Machine-learning estimates, not calculations

{"formula": "film of TmIn₃(110) on YNi₂(110)", "xc": "estimated r2SCAN+rVV10", "interfacial work of separation [J/m²]": 2.93}
{"formula": "film of PdCoO₂(0001) on Cu₂CdGeSe₄(001)", "xc": "estimated r2SCAN+rVV10", "remark": "this method failed a lab check: work of separation", "interfacial work of separation [J/m²]": 2.14}
{"formula": "film of PtCoO₂(11-20) on Ti₂O(10-10)", "xc": "estimated r2SCAN+rVV10", "interfacial work of separation [J/m²]": 5.04}
{"formula": "P4/nmm InBi(001) on Fm-3m YSb(100)", "xc": "estimated r2SCAN+rVV10", "interfacial work of separation [J/m²]": 0.49}
{"formula": "film of CaSc₂O₄(001) on NaTlO₂(10-14)", "xc": "estimated r2SCAN+rVV10", "interfacial work of separation [J/m²]": 0.91}
{"formula": "film of HfB₂(0001) on YOF(0001)", "xc": "estimated r2SCAN+rVV10", "remark": "this method failed a lab check: work of separation", "interfacial work of separation [J/m²]": 0.88}
{"formula": "film of MnPt(001) on RbF(100)", "xc": "estimated r2SCAN+rVV10", "remark": "this method failed a lab check: work of separation", "interfacial work of separation [J/m²]": 0.57}
{"formula": "Pm-3m KMgF3(110) on Pmc21 ScAlN2(010) [wurtzite (10-10)]", "xc": "estimated r2SCAN+rVV10", "interfacial work of separation [J/m²]": 1.21}
{"formula": "film of Cu₃Sn(021) on Mg₂NF(101)", "xc": "estimated r2SCAN+rVV10", "remark": "this method failed a lab check: work of separation", "interfacial work of separation [J/m²]": 1.1}
{"formula": "film of FeSn(20-21) on Ta₂C(10-10)", "xc": "estimated r2SCAN+rVV10", "interfacial work of separation [J/m²]": 3.59}
{"formula": "film of Ni₃Sn₄(100) on TbAs(100)", "xc": "estimated r2SCAN+rVV10", "interfacial work of separation [J/m²]": 1.81}
{"formula": "film of HoHg(110) on Ge₂ON₂(010)", "xc": "estimated r2SCAN+rVV10", "remark": "this method failed a lab check: work of separation", "interfacial work of separation [J/m²]": 3.2}